- NaAmSb in Pnma: ML-DFT-r2SCAN formation energy -0.87 eV per atom
- a-Zr–Al–Si–Hf–O–N (14.9 at.% Zr, 12.9 at.% Al, 7.8 at.% Si, 3.5 at.% Hf, 39 at.% O and 21.9 at.% N): ML-DFT-r2SCAN (remark: a learned potential made the glass) total dielectric constant (electronic + ionic) 16.4
- NaAlBr4 in Cmmm, (021) surface: ML-DFT-r2SCAN surface energy σ 0.06 J m⁻²
- TiVO3 in R3c, at 300 K: ML-r²SCAN+U phonon thermal conductivity of the isotopically pure crystal 15.3 W/mK
- Be(0001) deposited on fluorite-type CaF$_2$(110): ML-r²SCAN+rVV10 with HSE06 band edges n-SBH 4.43 eV
- Y$_4$RhAl$_{12}$ (310) surface in Im$\bar{3}$m, #229: ML-DFT-r2SCAN E$_{ads}$ of CO (r2SCAN) -1.78 eV
- interface of In$_x$Ga$_{1-x}$P (x = 0.5) with GaP, strained to GaAs (001): ML-HSE06+SOC (remark: this method failed a lab check) CBO (GaP relative to In$_{0.5}$Ga$_{0.5}$P) -0.16 eV
- magnesium metagermanate in P2$_1$, #4, B$_\text{Ge}$: ML-DFT-HSE06 (remark: further charges may be stable) acceptor level (0/−) above E$_v$ 1.71 eV
- Pn-3m SiC2N4(110) on P-4m2 AlInP2(100) [zincblende (110)]: ML-r²SCAN+rVV10 with HSE06 band edges VBO (SiC$_2$N$_4$ relative to AlInP$_2$) -1.65 eV
- Pt(111) deposited on rock salt-type VN(001): ML-r²SCAN+rVV10 (remark: this method failed a lab check) work of separation W$_{sep}$ 2.40 J m⁻²
- amorphous S78Sr22 oxynitride with 30% N: ML-DFT-r2SCAN (remark: a learned potential made the glass) estimated electronic gap counting tail states 3.16 eV
- ordered Hf$_{0.5}$Ti$_{0.5}$O$_2$ in I4$_1$/a, #88, Ni$_\text{Hf}$: ML-r²SCAN with HSE06 band edges (remark: further charges may be stable) acceptor level (0/−) above E$_v$ 0.95 eV
- Na(110) deposited on ζ-Fe2N-type V$_2$C(111): ML-r²SCAN+rVV10 (remark: this method failed a lab check) work of separation W$_{sep}$ 1.29 J m⁻²
- TiCrAg in P4/nmm, neutral Cr vacancy, Cr-rich: ML-DFT-r2SCAN energy of formation 1.85 eV
- Hf$_2$CoMnAs$_2$ in Pm, #6: ML-DFT-HSE06 estimated band gap 0.19 eV
- FeCo3B4 in Pmn21, (010) surface: ML-DFT-r2SCAN r²SCAN adsorption energy of O -0.52 eV
- divanadium nitride in P$\bar{3}$m1, #164: ML-DFT-PBEsol formation energy -1.06 eV per atom
- Ba$_8$Zn$_2$SiN$_4$ in Cmce, #64: ML-DFT-r2SCAN formation energy -0.53 eV per atom
- β-wolfram, isolated Ga solute atom: ML-DFT-r2SCAN solution energy E$_{sol}$ (elemental solute reference) 0.50 eV
- amorphous P9Ga70Se21: ML-r²SCAN+rVV10 (remark: a learned potential made the glass) Young's modulus of elasticity 70 GPa
- InPO$_4$(112) with an In(101) overlayer, lattice match 2: ML-r²SCAN+rVV10 with HSE06 band edges (remark: this method failed a lab check) n-SBH 1.18 eV
- amorphous Zr63Ta18Al19 oxide: ML-r²SCAN+rVV10 (remark: a learned potential made the glass) formation energy per atom -3.46 eV per atom
- C15H14NiF2O4 in P-1: ML-DFT-HSE06 estimated band gap 4.01 eV
- SbI$_2$Cl in Pnma, #62: ML-r²SCAN+rVV10 electron effective mass m* 0.68 m_0